Neural-network predictions for real and hypothetical materials (not calculations):

| Formula | Symmetry | Case | Method | Remark | Result |
|---|---|---|---|---|---|
| BaPdInSn₂ intermetallic | I4mm, No. 107 | - | ML-r²SCAN | - | estimated electronic band gap 0.00 eV |
| a-Ag₀.₀₉As₀.₂₉Sb₀.₃₆Te₀.₂₆ | - | - | ML-r2SCAN+rVV10 | a learned potential made the glass | dens. 6.06 g/cm³ |
| LaNi₂Al₉ intermetallic | P6/mmm, No. 191 | - | ML-r²SCAN | - | incompressibility 95 GPa |
| Ba₂Cu₂PaS₅ (barium copper protactinium sulfide) | C2/m, No. 12 | F interstitial | an ML model of the study of a defect (r2SCAN+rVV10, against HSE06's band edges) | further charges may be stable | defect formation energy at mid-gap under the most favorable growth conditions 1.01 eV |
| cubic SrSe(100)/trigonal MgBr₂(0001) | - | - | ML-r2SCAN+rVV10 with HSE06 band edges | - | valence band discontinuity ΔEv (positive if higher in SrSe) 3.26 eV |
| crystalline Zr3NbC4 on amorphous SiO2 | - | - | ML-r²SCAN | a learned potential made the glass | ideal work of separation with unrelaxed surfaces 1.04 J m⁻² |
| YPdRuO₅ (yttrium palladium ruthenium oxide) | Pnma, No. 62 | interstitial Pd diffusion, ion charge: 2, path: the easiest | ML-r2SCAN on a learned potential's paths | - | activation energy for migration 0.45 eV |
| SrYAgSe2S | Cmcm | - | ML-r2SCAN+rVV10 | - | conduction-band effective mass 0.69 mₑ |
| WGdZnLiO₆ | P1̄, No. 2 | - | ML-r2SCAN+rVV10 | - | modulus of elasticity in shear 59 GPa |
| Sn(100)/Sr-ended SrSnO₃(010) (orthorhombic perovskite type) stack | - | - | ML-r2SCAN+rVV10 | this method failed a lab check | work of separation W_sep 0.62 J m⁻² |
| Bi | R-3m | dilute W solute | ML-r2SCAN+rVV10 | - | dissolution energy from the elemental solute 3.96 eV |
| Sr₇Co₂In₃ intermetallic | R3̄m, No. 166 | - | ML-r²SCAN | - | plasma frequency ωp 1.68 eV |
| β-Al₁.₂₅In₀.₂₅Ga₀.₅O₃/β-AlIn₀.₅Ga₀.₅O₃ heterojunction grown on β-Al₀.₂₅Ga₁.₇₅O₃(010) | - | - | an ML model of a dielectric-dependent hybrid + spin-orbit coupling | this method failed a lab check | valence band discontinuity ΔEv (positive if higher in β-Al₁.₂₅In₀.₂₅Ga₀.₅O₃) -0.11 eV |
| NaPtSnO₆ (sodium platinum tin oxide) | C2/c, No. 15 | - | ML-r²SCAN | - | incompressibility 68 GPa |
| 1L-BiOCl/Sn(100) | - | - | ML-r2SCAN+rVV10 with HSE06 band edges | this method failed a lab check | barrier height ΦBn -0.23 eV |
| amorphous Si38Al27Sc26Mg9 oxynitride with 13% N | - | - | an ML model of a learned potential | - | dens. 2.96 g/cm³ |
| Ta₂Ru₇Rh₇ intermetallic | P1̄, No. 2 | - | ML-r²SCAN | without LO-TO splitting | highest-frequency Γ mode without LO–TO splitting 255 cm^-1 |
| Si₅Sn₂Ge₃O₂₀ | C2/m, No. 12 | - | ML-r²SCAN | - | electronic part of the relative permittivity (εel) 3.18 |
| NiBi₂S₄ (nickel bismuth sulfide) | C2/c, No. 15 | - | ML-HSE06 | - | estimated electronic band gap 1.77 eV |
| InAs(100) covered by PtGa₂ | - | - | ML-r²SCAN | - | interfacial energy 0.78 J m⁻² |
| Pnma ThSe2(101) on Pnma SnSe(100) | - | - | ML-r2SCAN+rVV10 | this method failed a lab check | work of separation W_sep 0.32 J m⁻² |
| HfAl3 on β-Ga2O3(100) | - | - | ML-r²SCAN | - | interfacial energy -2.55 J m⁻² |
| NaAuHfO₃ (sodium gold hafnium oxide) | Imma, No. 74 | - | ML-r²SCAN | without LO-TO splitting | highest-frequency Γ mode without LO–TO splitting 724 cm^-1 |
| La2Pd4AuGe3 | P-4m2 | - | ML-PBEsol | - | modulus of elasticity in shear 25.7 GPa |